Estimates from a network trained on simulations for materials that may not exist.

Cs₂DyLuS₂Se₂ in Pm was studied in ML-r2SCAN+rVV10, where its mean electron mass equals 0.50 m_e.
Within ML-r2SCAN+rVV10, C14H14FNO2 in P-1 is found to have a mean electron mass of 7.1 m_e.
AgInMo₃O₈ in P3m1 was studied in ML-r2SCAN+U, where its mean electron mass equals 5.8 m_e.
TlCrSnS4 in Pm was studied in ML-r2SCAN, where its mean electron mass equals 0.62 m_e.
Within ML-r2SCAN, MgAl2TiO6 in C2/c is found to have a mean electron mass of 9.2 m_e.
GaLuO₆Zn₂ in R3 was studied in ML-r2SCAN, where its mean electron mass equals 0.83 m_e.
Ca₂PSb₃Si₂ in C2 was studied in ML-r2SCAN, where its mean electron mass equals 0.46 m_e.
Within ML-r2SCAN+U, Ba₆CuO₁₈PtU₄ in C2/c is found to have a mean electron mass of 19.4 m_e.
CoO₆PdTe in P-31c was studied in ML-r2SCAN, where its mean electron mass equals 2.22 m_e.
C6H10Br2Na2O10S2Zn in P21/c was studied in ML-r2SCAN+rVV10, where its mean electron mass equals 3.7 m_e.
Ca3EuXeBr10 in R-3m was studied in ML-r2SCAN+rVV10, where its mean electron mass equals 1.07 m_e.
Within ML-r2SCAN, Nb₃O₉Sm in C2 is found to have a mean electron mass of 1.11 m_e.
Br₂CdCl in P-1 was studied in ML-r2SCAN+rVV10, where its mean electron mass equals 1.53 m_e.
Within ML-r2SCAN, K2PbOTe in P-1 is found to have a mean electron mass of 0.63 m_e.
FeCoSn6OF15 in C2 was studied in ML-r2SCAN+U, where its mean electron mass equals 8.0 m_e.
Within ML-r2SCAN, MgTa2O6 in Immm is found to have a mean electron mass of 0.84 m_e.